Estimated by a model fitted to DFT

wurtzite AlN (P63mc), Ag_Al-C_N pair by estimated HSE06 (remark: shallow levels aren't counted) → position of the +5/+4 level above the VBM 0.14 eV
monoclinic HfO2 (P21/c), nearest-neighbor pair of Mo on the Hf site and Mn at a Hf site by ML-estimated HSE06 (remark: shallow levels aren't counted) → transition level above valence band (+3/+2) 0.62 eV
alpha-quartz SiO2 (P3221), Mg on the Si sublattice next to a vacancy left by a missing Si atom by ML-estimated HSE06 (remark: shallow levels aren't counted) → -4/-5 ionization level above the VBM 6.52 eV
InGaZnO4 (P2/m), nearest-neighbor pair of W at a Zn site and a Ge_Ga substitution, an ordered alloy by ML-estimated HSE06 (remark: shallow levels aren't counted) → position of the +4/+3 level above the VBM 1.78 eV
β-Ga2O3, Mg at a site normally held by Ga next to Ag occupying one Ga site by ML-estimated HSE06 (remark: shallow levels aren't counted) → transition level above valence band (0/-1) 1.12 eV
3C-SiC (F-43m), Cl on C's site next to S on C's site by ML-predicted HSE06 (remark: shallow levels aren't counted) → ε(+2/+1) above the valence band maximum 1.95 eV
hexagonal La2O3 (P-3m1), Zn on La's site next to interstitial vanadium (V, which isn't a vacancy) by ML-predicted DFT-HSE06 (remark: shallow levels aren't counted) → (-1/0) defect level above the top of the valence band 4.19 eV
wurtzite BeO, complex of interstitial K and the W-on-Be substitution at nearest-neighbour separation by estimated HSE06 (remark: shallow levels aren't counted) → +1/0 level, VBM-referenced 6.79 eV